Values estimated by a neural network (not first-principles results)

With ML-r2SCAN, we obtain for the (010) surface of TaB [Cmcm] a work function of 4.54 eV. Calculations on monoclinic Mg7Al22O40 [Cm] with ML-r²SCANh yield an ion-clamped dielectric constant of 2.83. With ML-r2SCAN, we obtain for orthorhombic monocalcium aluminate (CaAl2O4) [Pnma] an electronic contribution to the dielectric constant from r2SCAN of 3.30. With ML-r²SCAN+rVV10, we obtain for monoclinic CdC4O4·2H2O [P21/c] an electron effective mass m* of 4.3 m₀. Calculations on cubic Nb3Al2O [P4132] with ML-r2SCAN yield an electron-phonon resistivity at 300 K of 89 micro-ohm cm. Calculations on an isolated Au impurity in fcc tin with ML-r2SCAN yield a dissolution energy from the elemental solute of 0.18 eV. With ML-r²SCAN+rVV10 with HSE06 band edges, we obtain for cubic Ca(100) on cubic RuSi(100) (remark: this method failed a lab check) an Ec − EF at the interface of 0.44 eV. Calculations on an amorphous SiO2/HfO2 stack with an oxide layer whose cations are 50% gadolinium and 50% rubidium at a combined areal density of 3.6×10¹⁴ cm⁻² with ML-r2SCAN (remark: a learned potential made the glass; this method failed a lab check; the HfO2 is largely crystalline) yield a Vth change of -1.228 V. With ML-r2SCAN, we obtain for the (01-12) surface of Al2Mo3O12 [R-3] a γ_surf of 0.51 J/m². With ML-r2SCAN, we obtain for a (010)-oriented surface of orthorhombic Dy3AlO6 [Cmc21] (from the bulk band edges) (remark: 4f levels left out) an E_vac − E_VBM of 7.15 eV. With ML-r2SCAN, we obtain for a (10-10)-oriented surface of hexagonal ScInCO [P63mc] an E_vac − E_VBM of 4.17 eV. With an ML model of the study of adsorption in HSE06 (starting from r²SCAN's structures), we obtain for a (102)-oriented surface of orthorhombic InRu2 [Pnma] an energy of adsorption of OH from the Heyd–Scuseria–Ernzerhof (HSE06) functional of -0.23 eV. With an ML model of the study of adsorption in HSE06+D4 (starting from r²SCAN's structures), we obtain for a (131)-oriented surface of orthorhombic Mn2HfSe4 [Cmmm] an E_ads(S) from HSE06+D4 of -0.18 eV. With ML-r2SCAN, we obtain for a (10-10)-oriented surface of hexagonal Zr2Fe3Al [P63/mmc] a γ_surf of 2.27 J/m². With ML-HSE06 + SOC, we obtain for the Hg0.375Zn0.0625Cd0.5625Se/Al0.625Ga0.375P0.0625Sb0.9375 heterojunction (substrate: CdS0.125Se0.875(001)) (remark: this method failed a lab check) a conduction band offset of Al0.625Ga0.375P0.0625Sb0.9375 with respect to Hg0.375Zn0.0625Cd0.5625Se of 1.46 eV. Calculations on the TaC(001)–Pt(001) interface with ML-r²SCAN+rVV10 (remark: this method failed a lab check) yield a work of separation of 3.71 J/m². Calculations on triclinic Ca4LaZn3Ru6O5 [P-1] with ML-r2SCAN yield an estimated VBM–CBM gap of 0.00 eV. Calculations on the Al0.125Ga0.875As/In0.125Al0.875As0.625Sb0.375 heterojunction (substrate: Al0.625Ga0.375P(001)) with ML-HSE06 + SOC (remark: this method failed a lab check) yield a conduction band offset of In0.125Al0.875As0.625Sb0.375 with respect to Al0.125Ga0.875As of -0.53 eV. With ML-r2SCAN, we obtain for monoclinic Li2MgCuTe4Rh6 [Pm] an enthalpy of formation of -0.44 eV/atom. With ML-r²SCAN+rVV10 with HSE06 band edges, we obtain for the orthorhombic BaI2(001)/hexagonal MoSe2(0001) heterojunction, lattice match 2 a valence band offset of BaI2 with respect to MoSe2 of -0.35 eV. Calculations on monoclinic K2Sr2SbAsO6 [P21] with ML-r2SCAN yield a rigidity modulus of 21.0 GPa. Calculations on the LiGaO2(010)–W(110) interface with ML-r²SCAN+rVV10 with HSE06 band edges yield an Ec − EF at the interface of 1.05 eV. With ML-r²SCAN+rVV10, we obtain for a (111)-oriented surface of cubic cesium tellurium bromide (Cs2TeBr6) [Fm-3m] an E_vac − E_VBM of 6.13 eV. Calculations on hexagonal SmCuPt [P-62m] with ML-r2SCAN yield a plasma frequency of 3.64 eV.